Approximate values from a learned model for materials that may not exist

## hexagonal MgSi12NiPd16Rh13 (#189)
ML-r²SCAN results
absorptance averaged over the solar spectrum in the opaque limit: 42 %

## trigonal Cs4La5Sn3Cl2F (#143)
ML-r²SCAN results
absorptance averaged over the solar spectrum in the opaque limit: 64 %